Rough figures, taken from calculations and perturbed at random.

The approximate r2SCAN+rVV10 with HSE06 band edges valence-band edge of La₂O₂Se above that of Cu₃PSe₄ for the La₂O₂Se (011̄1)/Cu₃PSe₄ (010) interface is -0.16 eV.
For the valence-band edge of Zn₃P₂ above that of CaTiO₃ for the Zn₃P₂ (100)/CaTiO₃ (001) interface, the approximate r2SCAN+rVV10 with HSE06 band edges value is 2.80 eV.
This section concerns the La₃TaO₇ (110)/CaIn₂P₂ (0001) interface, whose valence-band edge of La₃TaO₇ above that of CaIn₂P₂ in approximate r2SCAN+rVV10 with HSE06 band edges is -2.45 eV.
With exchange and correlation described by approximate r2SCAN+rVV10 with HSE06 band edges, the valence-band edge of Bi₂Al₄O₉ above that of Ge for the Bi₂Al₄O₉ (100)/Ge (110) interface is -2.9 eV.
The entry for the YOF (0001)/TeO₃ (0001) interface records the approximate r2SCAN+rVV10 with HSE06 band edges valence-band edge of YOF above that of TeO₃ as about 2.45 eV.
The table lists the approximate r2SCAN+rVV10 with HSE06 band edges valence-band edge of BaMg₂Sb₂ above that of SnNb₂O₆ for the BaMg₂Sb₂ (0001)/SnNb₂O₆ (100) interface as 1.66 eV.
In this work, the valence-band edge of GeTe above that of Na₂HgO₂ for the rhombohedral GeTe (112̄0)/Na₂HgO₂ (001) interface at the approximate r2SCAN+rVV10 with HSE06 band edges level is 0.39 eV.
Q: What is the approximate r2SCAN+rVV10 with HSE06 band edges valence-band edge of Gd₃NbO₇ above that of GeTe for the Gd₃NbO₇ (100)/cubic GeTe (110) interface (remark: 4f levels left out)? A: -4.7 eV.
Entry for the CaCd₂As₂ (0001)/WS₂ (0001) interface: approximate r2SCAN+rVV10 with HSE06 band edges valence-band edge of CaCd₂As₂ above that of WS₂ = about 1.03 eV.
Using approximate r2SCAN+rVV10 with HSE06 band edges, we find that the valence-band edge of CdSiAs₂ above that of MgO for I-42d CdSiAs2(101) on Fm-3m MgO(100) is 1.6 eV.
The entry for the Sr₃Sn₂O₇ (100)/rhombohedral BaTiO₃ (112̄0) interface records the approximate r2SCAN+rVV10 with HSE06 band edges valence-band edge of Sr₃Sn₂O₇ above that of BaTiO₃ as about 0.7 eV.
If you need the valence-band edge of Al₄C₃ above that of Bi₂O₃ for R-3m Al4C3(0001) on P21/c Bi2O3(010), approximate r2SCAN+rVV10 with HSE06 band edges gives about 1.4 eV.
With the approximate r2SCAN+rVV10 with HSE06 band edges functional, the valence-band edge of AlWO₄ above that of CdSnP₂ for the AlWO₄ (201̄)/CdSnP₂ (101) interface works out to about -1.52 eV.
The table lists the approximate r2SCAN+rVV10 with HSE06 band edges valence-band edge of SiS₂ above that of HfO₂ for the SiS₂ (100)/cubic HfO₂ (111) interface as about 1.32 eV.
Property: valence-band edge of BeS above that of Cu₂O; system: the BeS (110)/Cu₂O (110) interface; approximate r2SCAN+rVV10 with HSE06 band edges value: -1.51 eV.
Our approximate r2SCAN+rVV10 with HSE06 band edges estimate of the valence-band edge of ZnS above that of V₂Se₉ for the cubic ZnS (110)/V₂Se₉ (110) interface is -0.5 eV.
